Machine-learning estimates, not calculations

At the ML-predicted HSE06 level, the Te_O-F_i complex in monoclinic HfO2 (P21/c) shows a stabilization energy of the pair in Te_O(-2) + F_i(-1) → Te_O–F_i(-3) of 0.6 eV. At the surrogate HSE06 level, a Hf_Al substitution beside substitutional C on the Al sublattice in wurtzite AlN (P63mc) shows a complex binding energy, C_Al(0) + Hf_Al(+1) → C_Al–Hf_Al(+1) of 0.97 eV. At the ML-HSE06 level, a P_Si substitution paired with Sc in place of one Si atom in α-quartz SiO2 shows a binding energy for P_Si(+1) + Sc_Si(0) → P_Si–Sc_Si(+1) of 0.69 eV. At the estimated HSE06 level, an extra O atom between lattice sites with Ga at an interstitial site as its nearest neighbour in beta-Ga2O3 (C2/m) shows a binding energy of the pair in charge state +1 of 3.6 eV. According to estimated HSE06, the Cu_Sr-Re_Ti pair in tetragonal SrTiO3 has a binding energy (positive if they attract) (Cu_Sr(-1) + Re_Ti(+3) → Cu_Sr–Re_Ti(+2)) of 0.47 eV. At the ML-predicted HSE06 level, N on C's site next to Si on C's site in C (Fd-3m) shows a pair binding energy at total charge +1 of 1.14 eV. At the ML-HSE06 level, a single Ba atom replacing Si adjacent to an interstitial H atom in diamond cubic Si shows a binding energy of the neutral pair of 1.87 eV. According to surrogate HSE06, substitutional indium on the gallium sublattice next to yttrium in place of one gallium atom in wurtzite GaN has a binding energy (attraction positive) for In_Ga(0) + Y_Ga(0) → In_Ga–Y_Ga(0) of -0.05 eV. According to surrogate HSE06, the 1NN complex of P at a site normally held by Si with one Ga atom in place of a host Ge atom in SiGe, ordered as zinc blende (the real alloy is random) has a binding energy (attraction positive) for Ga_Ge(-1) + P_Si(+1) → Ga_Ge–P_Si(0) of 0.63 eV. According to ML-HSE06, the C_i-Cl_i pair in 3C-SiC has an association energy for C_i(0) + Cl_i(-1) → C_i–Cl_i(-1) of 2.63 eV. According to ML-HSE06, substitutional hafnium on the zirconium sublattice next to a nitrogen interstitial in monoclinic ZrO2 (P21/c) has a fixed-charge binding energy (q = -2) of 0.04 eV. At the estimated HSE06 level, C substituting for N adjacent to one Ni atom in place of a host Si atom in orthorhombic Si2N2O shows an energy lowering upon pairing, C_N(0) + Ni_Si(0) → C_N–Ni_Si(0) of 1.18 eV.